Sn20H18CdN8O10 in P-1 by ML-r2SCAN+rVV10 → hole mass 2.81 m_e
Tl2MnCrF7 in C2 by ML-r2SCAN+U → hole mass 11.0 m_e
Cs2SeBr4Cl2 in I4/mmm by ML-r2SCAN+rVV10 → hole mass 1.50 m_e
CsRbPdSe2 in Imm2 by ML-r2SCAN+rVV10 → hole mass 1.28 m_e
Ba2CaUO6 in P2_1/c by ML-DFT-r2SCAN → hole mass 3.4 m_e
LuNiO2 in C2/m by ML-r2SCAN+U → hole mass 3.4 m_e
Na2CrO4 in Pnma by ML-DFT-r2SCAN → hole mass 5.9 m_e
Be3NBr3 in P21/m by ML-r2SCAN+rVV10 → hole mass 1.59 m_e
AgCa3PS6 in Cc by ML-DFT-r2SCAN → hole mass 1.98 m_e
Mg15Cl2O18 in P1 by ML-DFT-r2SCAN → hole mass 7.8 m_e
AgBiSBrCl in Cmce by ML-r2SCAN+rVV10 → hole mass 1.38 m_e
CdSiTe3 in P42/mnm by ML-r2SCAN+rVV10 → hole mass 0.77 m_e
RbGeF3 in P2_1/m by ML-r2SCAN+rVV10 → hole mass 3.11 m_e
Hg3H11C12S5I5 in P42/mnm by ML-r2SCAN+rVV10 → hole mass 2.43 m_e
CaNbO4 in P2_1/c by ML-DFT-HSE06 → hole mass 4.3 m_e
BiSbSe3 in R3m by ML-r2SCAN+rVV10 → hole mass 0.34 m_e
CsRbKAuPb3Sn in P2_1/m by ML-r2SCAN, without spin-orbit coupling, averaged at 300 K, over all directions → mean hole mass 0.51 mₑ
Ra2MnUO6 in Fm-3m by ML-r2SCAN+U → hole mass 2.59 m_e
Tc2O7 in P2_12_12_1 by ML-r2SCAN+rVV10 → hole mass 9.7 m_e
AcAlSeO6 in P-31c by ML-DFT-r2SCAN → hole mass 3.5 m_e
Hf2TiS6 in P-3m1 by an ML model of a calculation of effective masses (r2SCAN on HSE06's structure, without spin-orbit coupling) → mean hole mass 0.54 mₑ
CsZnAlF6 in Imma by ML-DFT-r2SCAN → hole mass 3.20 m_e
Zn2Zr3Se8 in C2/m by ML-r2SCAN+rVV10 → hole mass 0.64 m_e
Nb4Rh5Sb5 in I-4 by ML-DFT-r2SCAN → hole mass 1.48 m_e